compound; space group; case; functional; remark; result
Y₃GaO₆(110) [Cmc2₁] with a BaCu₂O₂(100) [I4₁/amd] overlayer; -; -; ML-r²SCAN+rVV10; -; shortest film–substrate distance 1.91 angstrom
Pd₄CoMg; Fddd; -; ML-r2SCAN meta-GGA; -; SOC-corrected formation energy -0.29 eV per atom
Sr₃SnO₅; C2/m; -; ML-r2SCAN meta-GGA; -; mass density 5.40 g cm⁻³
Ca2BAlSe5; Cmc21; at 300 K; ML-r²SCAN+rVV10; -; anharmonic phonon line width in % of frequency (heat-capacity-weighted average) 3.30
AuSe₂F; Cm; -; ML-r²SCAN+rVV10; -; resistivity × MFP, worst axis 617 ×10⁻¹⁶ Ω m²
Sr₂MgTi₃Pd₆Ge₆; P3m1; -; ML-r2SCAN meta-GGA; -; mass density 6.91 g cm⁻³
Ba₂MnTeO₆; Pmmn; -; ML-r²SCAN+U; -; highest magnetic moment on any atom 4.3 μ_B
Sn₄NTe₃; P4/mmm; -; ML-r²SCAN+rVV10; -; reflectance at 550 nm 67.1 %
RaLa₂Sc₂O₇; P4₂/mnm; -; ML-r2SCAN meta-GGA; -; electron polaron binding energy E_p 194 meV
CaLaRu₂Ge₂; P4mm; -; ML-r2SCAN meta-GGA; -; density of states at the Fermi level 0.623 per eV per atom
Mn₃Al₅; I4/mmm; -; ML-r2SCAN meta-GGA; -; crystal binding energy relative to isolated atoms 3.74 eV per atom
MgCu₆Al₅; Cmmm; -; ML-r2SCAN meta-GGA; -; volume scaling exponent of the magnetic moment 1.09
CsCu2Se2; Cmmm; -; ML-r2SCAN meta-GGA; -; longitudinal elastic wave velocity (v_l) 2.98 km s⁻¹
YSc₉In₂Ga₁₂; Pmm2; -; ML-r2SCAN meta-GGA; probably metallic, and in good metals electrons carry most of the heat; theoretical minimum κ_L 0.809 W/m·K
AgZn₂AlTe₄; I-42m; -; ML-r²SCAN+rVV10 and r²SCAN; -; elastic stiffness constant C66 29.0 GPa
ZnMo₅N₉; P6/mmm; neutral N vacancy (V_N); ML-r2SCAN meta-GGA; -; ΔM_tot per vacancy 0.000 μ_B